Learned estimates of DFT results for materials that may not exist (not calculations).

CdSTe (Te content 18.75%)/InAs interface (substrate: InP(110)) by ML-HSE06 + spin-orbit coupling (remark: this method failed a lab check) -> VBO (first layer relative to the second layer) -1.0 eV
Bi8Ga16TeS31 in P1 by ML-DFT-r2SCAN -> modulus of elasticity in shear 19 GPa
monoclinic intermetallic AlSn in P2₁/m, No. 11, (001) facet by ML-RPBE -> H adsorption energy (RPBE) 0.2 eV
tetragonal intermetallic Sc₃CoAl₁₁ in P4/mmm, No. 123 by ML-DFT-r2SCAN -> bulk elastic modulus 98 GPa
trigonal BiAlTeO₆ in P3̄1c, No. 163 by ML-r2SCAN+rVV10 -> bulk elastic modulus 159 GPa
BaSi12Hg3H6I3Br2 in C2/m by ML-GW (G0W0@r2SCAN) -> predicted band gap 1.9 eV
tetragonal Ca₅Sb₃F in I4/mcm, No. 140, diffusion of interstitial F, ion charge: -1, path: the easiest by ML-HSE06 on a learned potential's paths -> migration barrier 0.6 eV
Sb₂Te₃ monolayer contacted by Ag(100) by ML-r2SCAN+rVV10 with HSE06 band edges (remark: this method failed a lab check) -> electron injection barrier -0.3 eV
amorphous Ge₁₉S₃₅Se₁₉Te₂₇ by ML-r2SCAN+rVV10 (remark: a learned potential made the glass) -> formation energy -0.1 eV/atom
monolayer PbI2 on NbSe2 by ML-r2SCAN+rVV10 -> rigid work of separation 0.2 J/m^2
amorphous Al₀.₄₁Hf₀.₃₆Zr₀.₂₃OxNy (N/(N+O) = 0.71) by ML-r2SCAN+rVV10 (remark: a learned potential made the glass) -> formation energy -2.1 eV/atom
SrZrO3/SrZr0.25Sn0.75O3 on NdScO3(001) by an ML model of a dielectric-dependent hybrid + spin-orbit coupling (remark: this method failed a lab check) -> CBO (second layer relative to the first layer) -0.6 eV